Estimates, from a fitted model

Columns: ML-estimated total thermal conductivity [W m⁻¹ K⁻¹]; ML-estimated Debye temperature [K]; ML-estimated highest optical phonon frequency [cm⁻¹]
KSbO2: 2.01, 243, 627
BrH4H2AsO4: 1.10, 254, 2962
Ti3Ni3Sb4: 4.58, 362, 309
KZnBi: 2.11, 171, 171
KBa2Cl5: 1.14, 207, 197
Zn3Si2Te6: 2.13, 185, 441
KGa2AgSe4: 0.78, 185, 275
TbNi2Ti2: 14.0, 248, 268